| Formula | Symmetry | Functional | Remark | Result |
|---|---|---|---|---|
| Si₁₋ₓGeₓ (x = 0.59375)/Ge heterojunction, coherently strained to (001)-oriented Si | - | ML-HSE06 + SOC | this method failed a lab check | conduction-band offset (second layer minus the first layer) 0.18 eV |
| magnesium selenide | P3₂21, No. 154 | ML-r2SCAN+rVV10 | - | effective mass (holes) 1.58 m0 |
| glassy SnGeSbSe (atomic ratio Sn:Ge:Sb:Se = 13:18:37:32) | - | ML-r2SCAN+rVV10 | a learned potential made the glass | ΔE_form -0.07 eV per atom |
| AgCuSe | P21/m | ML-DFT (r2SCAN) | - | compression modulus 54 GPa |
| amorphous Si62Sr38 oxide | - | an ML model of a learned potential | - | specific mass 3.21 g/cm^3 |
| ZnGaSbS | Pca2₁, No. 29 | ML-DFT (r2SCAN) | - | shear modulus μ 34.0 GPa |
| LaMg₆Sc₈N₅ | R3, No. 146 | ML-DFT (r2SCAN) | - | estimated band gap 0.00 eV |
| SrHfO₃/LaYO₃ heterojunction, coherently strained to (001)-oriented BaSn₀.₅Ti₀.₅O₃ | - | an ML model of a dielectric-dependent hybrid + SOC | this method failed a lab check | valence-band offset (first layer minus the second layer) -0.46 eV |
| glassy Zn₁₉.₅Ge₁₀.₄Ti₁₀O₆₀.₂ | - | ML-r2SCAN+rVV10 | a learned potential made the glass | Young modulus 90 GPa |
| Cu₂OsO₆ | P4₂/mnm, No. 136 | ML-DFT (r2SCAN) | - | intraband plasma frequency 1.46 eV |
| Dy11Y5O24 | P1 | ML-DFT (r2SCAN) | - | electronic contribution to the dielectric constant from r2SCAN 3.78 |
| ordered Zr₂Sc₀.₅Al₀.₅MnNO₅ | P31m, No. 157 | ML-r2SCAN+U | without LO-TO splitting | highest phonon wavenumber at q = 0 (without LO–TO splitting) 771 cm^-1 |